Surrogate-model predictions.

formula & theory & remark & separation work [J m⁻²] \\
\hline
CoAl(110)/wurtzite-structured GaN(11−20) interface & ML-r2SCAN+rVV10 & this method failed a lab check & 2.13 \\
Tl(0001)/X1 oxyorthosilicate-structured La2SiO5(−101) interface & ML-r2SCAN+rVV10 & this method failed a lab check & 0.51 \\